The numbers that follow are not calculations or measurements: all are machine-learned estimates of what the specified method would give. Some random noise has been added.

The estimated HSE06 result for the total binding energy of a vacancy whose nearest neighbours include three Te and one As in diamond-cubic Ge (Fd-3m) (remark: all defects neutral) is 8.48 eV.
The value we adopt for the estimated HSE06 binding energy (positive if they attract) (between neutral defects) of the Cl–Cl complex (Cl_{N}–Cl_{i}) in BN (F-43m) is 3.0 eV.
The estimated r2SCAN+rVV10 functional places the relaxed adhesion energy (work per area to split the interface, minimized over which surface keeps the impurity) for the Pt$_3$Sn(111)/fluorite-structured CaF$_2$(111) boundary decorated with 5.6 atoms/nm² of H (remark: this method failed a lab check: a work of adhesion's change between two substrates) at about 0.5 J/m2.
Estimated HSE06 predicts the trapping energy (energy released when the neutral cluster binds one more neutral interstitial) for the defect in Ge made by adding an interstitial Ti atom to a monovacancy with four In substituted in its first shell to be 1.5 eV.
Our estimated r2SCAN estimate of the best-site segregation energy (interface minus semiconductor interior) for the Ti_i defect at the buried interface of Hf$_5$Si$_3$ (Mn5Si3 type)-covered Ge(110) (remark: an idealized interface) is about -2.6 eV.
With the estimated HSE06 functional, the pair binding energy (> 0 is attractive) for neutral pair from neutral constituents for Mn on Si's site next to Zn on Ge's site in zinc-blende SiGe (F-43m, an ordered alloy) works out to 0.6 eV.
Estimated r2SCAN+rVV10 | In(101) in contact with aluminium diboride-structured ScB$_2$(10$\bar{1}$1) across an interface containing F at 0.89 monolayer coverage (remark: this method has passed no lab check, and failed one on pairs that react) | relaxed work of separation | 0.7 J/m2
Modelling substitutional carbon adjacent to palladium at an interstitial site in diamond-cubic germanium (#227) with estimated HSE06, one finds that the complex binding energy (neutral defects, isolated defects minus complex) is 0.4 eV.
At the estimated r2SCAN level, the dopant segregation energy (best interface site relative to the semiconductor interior, negative if the interface is preferred) for CuAl on Si(110) with one Zn atom in an interstitial position at the interface (remark: an idealized interface) is about -2.1 eV.
The short answer is that the estimated HSE06 binding energy (positive if they attract) (between neutral defects) for the chromium-calcium pair (Cr_Si–Ca_Si) in zinc-blende Si0.5Ge0.5 (F-43m, No. 216, alloy with ordered site occupancy) is 0.9 eV.
The predicted interfacial work of separation (both surfaces relaxed, impurity retained by the one that binds it more strongly) for the Au(111)/TiO2-ended cubic perovskite-structured SrTiO$_3$(001) junction incorporating 7.7 H atoms per square nanometre (remark: not checked against measurements), using estimated r2SCAN, is 0.29 J/m2.
Turning to an interstitial vanadium atom paired with an interstitial Co atom in tetragonal ZrSiO4 (zirconium(IV) silicate) (I41/amd), the estimated HSE06 binding energy Eb for neutral defects (positive = bound) amounts to 1.3 eV.
Going by estimated r2SCAN, the relaxed work of adhesion for B-ended aluminium diboride-structured VB$_2$(0001) covered first with H at a coverage of 1 ML and then with Ag(111) (remark: not checked against measurements) should be about 0.2 J/m2.
Estimated HSE06 puts the binding energy (positive if they attract) (between neutral defects) for the Te-Cl pair (Te_O–Cl_O) in MgO (No. 225) at about -0.2 eV.
Based on estimated r2SCAN, the work of separation after relaxation for TiAl(101) bonded to Ti-ended Mn5Si3-structured Ti$_5$Si$_3$(10$\bar{1}$1) with 9.8e14 N atoms per square centimetre in between (remark: not checked against measurements) is estimated at 2.5 J/m2.
For the Sn–Nb complex (Sn_{Si}–Nb_{Si}) in zinc blende Si0.5Ge0.5 (an ordered alloy), the binding energy (positive if they attract) (between neutral defects) expected from estimated HSE06 is 0.30 eV.
